Estimated by a model fitted to DFT

Task: estimate the ML-predicted hybrid DFT (HSE06) result for a niobium–titanium defect pair (Nb_Zn–Ti_Zn) in ZnGaInO4 (space group P2/m) (long-range-ordered alloy).
Answer: binding energy for (Nb_Zn–Ti_Zn)[+4] from Nb_Zn[+2] + Ti_Zn[+2] (> 0 is attractive) -1.03 eV

Q: What does ML-hybrid DFT (HSE06) give for Lu on Ge's site next to Nb on Ge's site in α-quartz GeO2 (space group P3121)?
A: The binding energy for (Lu_Ge–Nb_Ge)[+1] from Lu_Ge[0] + Nb_Ge[+1] (> 0 is attractive) is 0.57 eV.

Q: What does estimated hybrid DFT (HSE06) give for a hafnium–sodium defect pair (Hf_Al–Na_i) in AlN?
A: The binding energy for Fermi level in the middle of the gap (> 0 is attractive) is -0.41 eV.

Q: What does ML-DFT (r2SCAN) give for vacancy-assisted diffusion of substitutional germanium on nickel sites in fluorite-type NiSi2 (space group Fm-3m)?
A: The migration barrier is 3.21 eV.

Task: estimate the ML-estimated hybrid DFT (HSE06) result for a carbon–fluorine defect pair (C_Ga–F_N) in GaN.
Answer: binding energy for Fermi level at the conduction band minimum (> 0 is attractive) 2.12 eV

Q: What does ML-estimated hybrid DFT (HSE06) give for an indium–titanium defect pair (In_Ga–Ti_Ga) in GaAs?
A: The binding energy for Fermi level in the middle of the gap (> 0 is attractive) is 0.02 eV.

Task: estimate the ML-predicted DFT (r2SCAN) result for vacancy-assisted diffusion of substitutional ruthenium on silicon sites in C54 TiSi2 (space group Fddd).
Answer: migration barrier 1.48 eV

Task: estimate the ML-hybrid DFT (HSE06) result for interstitial Cr next to interstitial Cr in BN (space group F-43m) (remark: shallow levels aren't counted).
Answer: trap level Et − Ev (+4/+3) 1.08 eV

Task: estimate the ML-predicted hybrid DFT (HSE06) result for Cl on S's site next to interstitial Cr in 2H-MoS2 (space group P63/mmc) (remark: shallow levels aren't counted).
Answer: trap level Et − Ev (+1/0) 1.23 eV

Q: What does ML-estimated hybrid DFT (HSE06) give for a platinum–zirconium defect pair (Pt_Si–Zr_C) in 4H-SiC?
A: The binding energy for (Pt_Si–Zr_C)[+2] from Pt_Si[0] + Zr_C[+2] (> 0 is attractive) is 2.02 eV.

Task: estimate the ML-hybrid DFT (HSE06) result for Ga on La's site next to N on O's site in hexagonal La2O3 (space group P-3m1).
Answer: binding energy for Fermi level in the middle of the gap (> 0 is attractive) 0.4 eV

Q: What does estimated hybrid DFT (HSE06) give for a boron–iron defect pair (B_Zr–Fe_i) in monoclinic ZrO2 (space group P21/c) (remark: shallow levels aren't counted)?
A: The trap level Et − Ev (+3/+2) is 0.45 eV.

Q: What does surrogate hybrid DFT (HSE06) give for a zirconium–fluorine defect pair (Zr_Ga–F_i) in GaP (remark: shallow levels aren't counted)?
A: The trap level Et − Ev (0/-1) is 2.19 eV.

Q: What does ML-estimated hybrid DFT (HSE06) give for B on Hf's site next to C on O's site in monoclinic HfO2 (space group P21/c) (remark: shallow levels aren't counted)?
A: The trap level Et − Ev (+1/-3) is 3.73 eV.

Task: estimate the ML-predicted hybrid DFT (HSE06) result for a hafnium–vacancy defect pair (Hf_In–V_In) in CuAu-type In0.5Ga0.5As (long-range-ordered alloy) (remark: shallow levels aren't counted).
Answer: trap level Et − Ev (0/-1) 0.18 eV

Task: estimate the ML-hybrid DFT (HSE06) result for a fluorine–oxygen defect pair (F_O–O_i) in α-quartz SiO2.
Answer: binding energy for (F_O–O_i)[+1] from F_O[+1] + O_i[0] (> 0 is attractive) 0.71 eV